Q: What does ML-r²SCAN+rVV10 give for BaBiBSe4 in P2_1/m, #11?
A: The shear elastic modulus is 16.6 GPa.

Task: estimate the ML-r²SCAN+U result for Bi4V2W2O17 in P1, #1.
Answer: shear elastic modulus 36.0 GPa